# Output of a DFT surrogate (not first-principles results)

* Ta₂Cu₄Sr₃ (C2/m, #12): ML-r²SCAN ⟨ε_2^inter⟩ (800–2500 nm) 29.7
* amorphous Fe70P18Na12: ML-r²SCAN (remark: a learned potential made the glass) mean coordination number 11.6
* ZnGa₂O₄ (110) on a Cu₃TaTe₄ (110) substrate: ML-r2SCAN+rVV10 dipole potential step across the interface 0.45 eV
* CuScFe (P4/nmm, #129): ML-r²SCAN net spin moment 0.555 Bohr magnetons per atom
* Tl₂BeRbCl₇ (P1, #1): ML-r2SCAN and r2SCAN+rVV10 refraction index 1.80
* SnMgAsP (I2₁2₁2₁, #24), Co-on-Sn substitution: ML-r2SCAN+rVV10, against HSE06's band edges deepest defect energy level (above the VBM or below the CBM, whichever is closer) 0.70 eV
* NbCs₃O₃ (P1̄, #2): ML-r2SCAN+U band gap pressure coefficient 72 meV/GPa
* Ba₄Si₃TeS₆O₆ (P1, #1): ML-r2SCAN+rVV10 V/N 21.3 Å³/atom
* Ca9Mg8Co2Ni4Au4 (C2/m): ML-r²SCAN absorptive part of the interband relative permittivity at 0.5 eV 90
* RuHf₂Si₂ (C2/m, #12): ML-r²SCAN ⟨ε_2^inter⟩ (800–2500 nm) 31.5
* IrTh₅Sr₈ (I4̄, #82): ML-r2SCAN+rVV10 absorptive part of the interband relative permittivity at 1.5 eV 22.1
* AuPt₆Cr (P4₂/mcm, #132): ML-r²SCAN imaginary part of the dielectric function at 633 nm 24.9